Surrogate-model predictions

surrogate r2SCAN+rVV10 predicts that the hexagonal Ta3AlC2(0001)/Mn5Si3-type Y5Si3(0001) interface has a work of separation of 3.6 J/m².

surrogate r2SCAN+rVV10 gives the trigonal ZrTe2(0001)/monoclinic TaSb2(10-1) interface a work of separation of 0.3 J/m².

surrogate r2SCAN+rVV10 gives the orthorhombic ZrGe2(001)/cubic NdSe(100) interface a work of separation of 1.3 J/m².

surrogate r2SCAN+rVV10 gives the cubic DyH2(110)/hexagonal Ti(10-11) interface a work of separation of 2.4 J/m².

surrogate r2SCAN+rVV10 gives the orthorhombic AlTaO4(010)/rhombohedral KErTe2(10-14) interface a work of separation of 0.9 J/m².

surrogate r2SCAN+rVV10 gives the cubic YPt3(100)/tetragonal InGaAs2(100) [zincblende (110)] interface (remark: this method failed a lab check: work of separation) a work of separation of 2.6 J/m².

surrogate r2SCAN+rVV10 gives the L10 NbIr(101)/tetragonal Sn(110) interface a work of separation of 2.5 J/m².

surrogate r2SCAN+rVV10 predicts that the cubic PtAl(100)/tetragonal CuInSe2(110) interface (remark: this method failed a lab check: work of separation) has a work of separation of 1.1 J/m².